LiZn2Ge (space group Fm-3m), (100) surface; ML-RPBE; Ead of H using RPBE: 0.11 eV
YIr/AlGaSb2(110); ML-r²SCAN with HSE06 band edges (remark: this method failed a lab check); electron Schottky barrier: 0.32 eV
Li2PdO2 (space group Immm, No. 71); ML-HSE06; high-frequency dielectric constant: 4.29
Y2Pt2Ga (space group R-3c); ML-r2SCAN; modulus of elasticity in shear: 34.4 GPa
amorphous Al93Mg7 oxide; ML-r²SCAN+rVV10 (remark: a learned potential made the glass); formation energy: -3.21 eV/atom
La(111) on LiCl(001) (rock salt structure); ML-r²SCAN+rVV10 with HSE06 band edges; electron Schottky barrier: 2.51 eV
MgRu3O8 (space group Cm, No. 8); ML-r2SCAN; modulus of elasticity in shear: 65 GPa
MoSi2(110)/1L MoSi2N4 junction; ML-r²SCAN+rVV10 with HSE06 band edges (remark: this method failed a lab check); electron Schottky barrier: 0.24 eV
distrontium divanadate (space group C2/m, No. 12), W on the vanadium site (W(V)), under the most favorable growth conditions for the defect; ML-r²SCAN with HSE06 band edges (remark: further charges may be stable); midgap formation energy: 0.33 eV
Ba8Si2PoTe3 (space group P-1, No. 2); ML-r2SCAN; B0: 24.5 GPa
strontium yttrium niobate (space group I4/m, No. 87); ML-HSE06; high-frequency dielectric constant: 3.99
CdF2(110) covered by Co(0001); ML-r²SCAN+rVV10 (remark: this method failed a lab check); ideal work of separation: 1.23 J/m^2
Na3N14 (space group C2/m), (001) surface; ML-r²SCAN+rVV10; surface formation energy: 0.23 J/m^2
K8Sn3HgCl16 (space group C2/m, No. 12); ML-r²SCAN+rVV10; B0: 20.3 GPa
amorphous In35Sn27W25Hf13 oxide; ML-r²SCAN+rVV10 (remark: a learned potential made the glass); formation energy: -2.17 eV/atom
R-3m Bi4Se3(0001)/Pmc21 InGaN2(100) [wurtzite (11-20)] interface; ML-r²SCAN+rVV10 with HSE06 band edges (remark: this method failed a lab check); electron Schottky barrier: 0.40 eV